Surrogate-model predictions (not simulated directly):

compound  space group  theory  optical reflectivity R at 650 nm [%]
trigonal Ta3SnPt2  #164  ML-r2SCAN+rVV10  55.2